Estimates, from a fitted model

For each compound: ML-estimated mean atomic volume [Å³]; ML-estimated bulk modulus [GPa]; ML-estimated Debye temperature [K]; ML-estimated thermal conductivity k [W/(m K)]; ML-estimated formation energy [eV/atom]
Cu$_{2}$P$_{2}$Zn is 14.99, 100, 312, 19.2, -0.21
Rb6Ti2Se7 is 35.6, 16, 147, 0.82, -1.4
Bi$_{2}$NaO$_{6}$PrRb$_{2}$ is 18.96, 45, 236, 0.84, -1.9
As$_{4}$Cs$_{2}$Mn$_{3}$O$_{14}$ is 15.99, 45, 304, 2.04, -1.8
InSr is 33.9, 29, 189, 17.4, -0.50
Cl$_{7}$CsDy$_{2}$ is 29.6, 21, 175, 0.71, -2.6
Nd2Pt2S2O5 is 15.34, 120, 317, 4.24, -2.1
Au$_{2}$BiFO$_{4}$ [No. 145] is 14.51, 80, 219, 1.73, -0.69
CsRe$_{2}$Se$_{6}$ is 27.9, 22, 135, 1.45, -0.52
Cs$_{2}$F$_{6}$MoNa [No. 225] is 17.43, 42, 266, 1.29, -3.0
Nd$_{2}$O$_{12}$Te$_{3}$ is 13.37, 120, 387, 3.09, -2.0
O$_{12}$TaV$_{5}$ is 10.45, 200, 569, 2.54, -2.6
K2BaMn(PO4)2 [P-3m1] is 14.17, 62, 395, 1.79, -2.8
KNb$_{4}$O$_{17}$P$_{2}$Tl$_{3}$ is 14.89, 69, 349, 1.18, -2.5
F$_{3}$Na$_{2}$O$_{7}$P$_{2}$Zn is 12.32, 52, 417, 1.51, -2.5
Eu$_{4}$Sb$_{1.95}$P$_{0.05}$O is 29.1, 49, 210, 1.25, -1.8
Co$_{2}$SbW$_{3}$ is 14.85, 240, 297, 8.5, 0.06
GaLaOTe$_{2}$ is 25.5, 44, 200, 1.48, -1.8
F$_{6}$H$_{8}$N$_{2}$Ru is 8.62, 24, 345, 1.98, -1.3
BrHgNaS is 27.0, 21, 141, 0.70, -0.9
Co$_{2}$H$_{8}$N$_{2}$O$_{12}$S$_{3}$ [No. 198] is 9.67, 40, 410, 1.83, -1.1
AlF$_{4}$Se$_{4}$ is 19.75, 20, 214, 1.34, -1.7
BCCoLu is 11.54, 180, 431, 24.1, -0.55
BaGeLi$_{2}$O$_{4}$ is 12.96, 79, 424, 2.95, -2.5